Formula, Space group, System, Method, Result
Ac2IrN(010) slab, Cmcm, -, ML-RPBE, adsorption energy of C by RPBE 2.56 eV
RuIrGaSi(331) slab, F-43m, -, an ML model of the study of adsorption in HSE06+D4 (starting from r2SCAN's structures), adsorption energy of O by HSE06+D4 0.31 eV
La3Sc3Nb2Sb2O17(10-10) slab, P6_3mc, -, ML-r²SCAN, adsorption energy of H by r2SCAN -0.16 eV
Sr4La12Ni16Sn29As3(010) slab, P1, -, ML-r²SCAN, adsorption energy of O by r2SCAN -1.11 eV
Ba3Cu4GeP4S4, R3m, (11-20) surface, ML-RPBE, adsorption energy of H by RPBE -0.10 eV
CsNaTiS3, C2/c, (110) surface, ML-RPBE, adsorption energy of Cl by RPBE -0.06 eV
RhPt2Au2(001) slab, P4/nmm, -, an ML model of the study of adsorption in HSE06+D4 (starting from r2SCAN+rVV10's structures), adsorption energy of S by HSE06+D4 -0.17 eV
TaPd3, Pm-3m, (111) surface, an ML model of the study of adsorption in HSE06 (starting from r2SCAN's structures), adsorption energy of OH by HSE06 -1.24 eV